Q: What does ML-r2SCAN give for Zr₂B₃Fe (space group P6₃/mmc, hexagonal)?
A: The −ε1/ε2 at 633 nm is 0.02.

Task: estimate the ML-r2SCAN result for Hf₄Sc₉Ge₂S₆N₄ (space group I4/m, tetragonal).
Answer: −ε1/ε2 at 633 nm 0.02